LiBr (100) covered by Ag (111) by ML-r²SCAN+rVV10 with HSE06 band edges (remark: this method failed a lab check) → barrier height ΦBn 2.93 eV
monoclinic Sr3Sc2Mn3FeO12 [C2/m] by ML-r²SCAN+U+rVV10 → shear modulus μ 80 GPa
cubic HfO2 (110) covered by Cs (110) by ML-r²SCAN+rVV10 with HSE06 band edges (remark: this method failed a lab check) → barrier height ΦBn 0.87 eV
tetragonal Ti5S4(110) [I4/m] by ML-r2SCAN → vacuum work function 3.45 eV
hexagonal LiBaAs [P-6m2], hafnium-on-lithium substitution by ML-HSE06 (remark: further charges may be stable) → (1+/0) defect level above the top of the valence band 1.09 eV
tetragonal Cu2ZnGeS2Se2 [I-4m2] by ML-r²SCAN+rVV10 → directionally averaged lattice thermal conductivity κl at room temperature for a monoisotopic composition (Peierls–Boltzmann equation, r2SCAN) 7.2 W m⁻¹ K⁻¹
orthorhombic Sr4Gd2Te3Se4 [Cmmm] by ML-r²SCAN+rVV10 → hole eff. mass 0.63 m0
a-SiO2/a-HfO2 heterostructure with a ternary oxide interlayer of 50 cation% Ba and 50 cation% Sc by ML-r2SCAN (remark: a learned potential made the glass; this method failed a lab check; the HfO2 is largely crystalline) → threshold voltage shift ΔVth -0.869 V
monoclinic Li4Fe3Ti3O7(PdO6)(PdO3) [Cm] by ML-r²SCAN+U → formation energy per atom -2.12 eV/atom
orthorhombic PbGeSe(111) [Cmme] by ML-r²SCAN+rVV10 → vacuum work function 4.14 eV
monoclinic YPI6 [C2] by ML-r²SCAN+rVV10 → conduction-band effective mass 1.45 m0
rhombohedral La4Zr2CuNi3Sn2 [R3m] by ML-r2SCAN → formation energy per atom -0.45 eV/atom
rhombohedral Ca2La2Y5In4 [R3m] by ML-r2SCAN → shear modulus μ 27.1 GPa
orthorhombic ordered Hg0.25Zn0.75O [Pmn21], chlorine-on-oxygen substitution by an ML model of the study of a defect (r²SCAN, against HSE06's band edges) (remark: further charges may be stable) → defect formation enthalpy at mid-gap EF under the growth conditions most favourable to the defect 0.37 eV
hexagonal SmNiAs(10-11) [P-6m2] by ML-RPBE → adsorption energy of CH3 calculated with the RPBE functional 0.19 eV
HgMgSe (Hg content 37.5%)/AlGaSb (Al content 87.5%) heterojunction grown on InAs(001) by ML-HSE06+SOC (remark: this method failed a lab check) → conduction band discontinuity ΔEc (positive if higher in Al0.875Ga0.125Sb) 1.09 eV
monoclinic La2Ga3Si4(110) [P21/c] by ML-r2SCAN → vacuum work function 3.61 eV
monoclinic SrTi2MnSO5 [C2/c] by ML-r2SCAN (remark: without LO-TO splitting) → highest phonon wavenumber at q = 0 (without LO–TO splitting) 785 cm^-1
Y7Sc24FeO48 [P4bm] by ML-r²SCAN+U → formation energy per atom -3.82 eV/atom
MgSc2S4 (110) on CuGaS2 (101) by ML-r²SCAN+rVV10 (remark: this method failed a lab check) → work per unit area to separate the interface into two free surfaces 0.84 J/m²
cubic IrInAs [F-43m] by ML-HSE06 → predicted E_gap 0.00 eV
trigonal Sb2Se [P-3m1] by ML-r2SCAN → plasma frequency ωp 3.38 eV
a-Hf2B2O7 in contact with GaN by ML-r²SCAN with hybrid band edges (remark: a learned potential made the glass; this method failed a lab check) → conduction band discontinuity ΔEc (positive if higher in Hf2B2O7) 2.82 eV
rhombohedral RhPd3Bi8 [R-3] by ML-r²SCAN, quasi-harmonic to first order → average linear CTE at room temperature (r2SCAN) 12.0 10⁻⁶/K
crystalline Ta3Ir–a-HfO2 interface by ML-r2SCAN (remark: a learned potential made the glass; this method failed a lab check) → effective work function 3.88 eV
trigonal Cr5Fe15Rh18C2(11-22) [P312] by ML-r2SCAN → vacuum work function 4.49 eV
NaFe4O8 [Cm] by ML-r²SCAN+U → compression modulus 103 GPa
tetragonal Ba2NiAsN [P42nm] by ML-PBEsol → intrinsic resistivity at 300 K 36.7 μΩ-cm
orthorhombic copper(I) tetrathiophosphate [Pmn21], magnesium-on-copper substitution by an ML model of the study of a defect (r²SCAN, against HSE06's band edges) (remark: further charges may be stable) → defect formation enthalpy at mid-gap EF under the growth conditions most favourable to the defect 1.27 eV
La0.5Y0.5Al0.5Ga0.5O3/BaZr0.5Ti0.5O3 heterojunction grown on LSAT(001) by an ML model of a dielectric-dependent hybrid+SOC (remark: this method failed a lab check) → conduction band discontinuity ΔEc (positive if higher in BaZr0.5Ti0.5O3) -2.67 eV
orthorhombic BaNd4Se6 [Cmcm] by ML-r²SCAN+rVV10 → compression modulus 59 GPa
rhombohedral lanthanum oxide fluoride [R-3m], terbium-on-lanthanum substitution by ML-r²SCAN with HSE06 band edges (remark: further charges may be stable; 4f levels left out) → (0/1-) defect level above the top of the valence band 5.45 eV